Machine-learning estimates, not calculations

crystal; theory; remark; work of separation W_sep [J/m^2]
β′-NbRu(111)/tetragonal Sr4P2O(101); ML-predicted r²SCAN+rVV10; this method failed a lab check: work of separation; 2.1
rutile RuO2(110)/hexagonal Ru(0001); ML-predicted r²SCAN+rVV10; -; 2.7